# Surrogate-model predictions

[ML-r2SCAN+rVV10] Pb (111)/BaO-terminated BaZrO₃ (001) (cubic perovskite structure) (remark: this method failed a lab check): work of separation = 0.48 J/m²
[ML-r2SCAN] Sc4CBiSb (space group Cmcm): plasma frequency = 2.33 eV
[ML-r2SCAN] SrCa6Y2In6 (space group P4/mbm): plasma frequency = 2.70 eV
[ML-HSE06 + SOC] Si0.65625Ge0.34375/Si0.15625Ge0.75Sn0.09375 on Si0.75Ge0.25(001) (remark: this method failed a lab check): hole barrier from the first layer into the second = -0.74 eV
[ML-HSE06 on a learned potential's paths] AgBGe₂ (space group I4̄2d), silver vacancy diffusion, ion charge: 1, path: the easiest: migration barrier = 0.46 eV
[ML-r2SCAN+rVV10] amorphous La₀.₆Al₀.₂₈Li₀.₁₂O₁.₃₈ (remark: a learned potential made the glass): formation energy = -3.46 eV/atom
[ML-r2SCAN+U and HSE06] Al₂CrMoO₆ (space group Cc): electronic permittivity = 4.29
[ML-r2SCAN with HSE06 band edges] ordered Sc₀.₅Al₀.₅N (space group Pmc2₁), Cr_Sc defect (remark: further charges may be stable): transition level above valence band (+1/0) = 2.38 eV
[ML-r2SCAN] K2UHfN4 (space group P2/m): static dielectric constant = 29.8
[ML-r2SCAN+rVV10] AgGaSb₄Si₂(110) slab (space group Pc): surface energy = 0.63 J/m2
[ML-r2SCAN+rVV10 with HSE06 band edges] single-layer SnS₂/Zn (0001) interface (remark: this method failed a lab check): electron barrier = 0.16 eV
[ML-r2SCAN] ErP₄ScSm₂ (space group P2/m), Er and Sc on each other's sites, charge: 0: energy to exchange two nearby atoms = -0.04 eV
[ML-r2SCAN] Ba₃O₂ (space group R3̄): plasma frequency = 1.41 eV
[ML-r2SCAN] Al₇Th (space group P3̄m1): estimated band gap = 0.00 eV
[ML-HSE06 + SOC] GaSb/In₀.₆₈₇₅Al₀.₃₁₂₅As₀.₅₆₂₅Sb₀.₄₃₇₅ heterojunction on In₀.₆₂₅Al₀.₃₇₅As(110) (remark: this method failed a lab check): hole barrier from the first layer into the second = 0.40 eV
[ML-r2SCAN] GaMn₃(010) slab (space group Pnma): work function = 4.24 eV
[ML-HSE06 + SOC] AlSb/In0.0625Al0.4375Ga0.5Sb on InP(110) (remark: this method failed a lab check): electron barrier from the first layer into the second = 0.07 eV
[ML-r2SCAN] Ga on amorphous HfSiO4 with 4.5 O/nm² between them (remark: a learned potential made the glass; this method failed a lab check): effective work function = 4.74 eV
[an ML model of the study of adsorption in HSE06 (starting from r2SCAN+rVV10's structures)] AlB₂CrV(010) slab (space group Cmcm): adsorption energy of O by HSE06 = -1.55 eV
[ML-r2SCAN] CoAl on AlN(10-10): interface energy = 2.44 J/m²
[ML-r2SCAN] Ca₄GeO₁₂Si₂Zn₂ (space group R3c): electronic permittivity by r2SCAN = 3.11
[ML-r2SCAN] N₂Ti₃ (space group R3̄c): bulk modulus = 240 GPa
[ML-r2SCAN+rVV10] two-layer MnTi₂Te₃ (remark: this method failed a lab check): work of separation = 0.364 J/m²
[ML-r2SCAN] amorphous Ni₀.₆₅B₀.₃₅ (remark: a learned potential made the glass; the modulus is about 15% above a fully relaxed glass's): Young's modulus = 160 GPa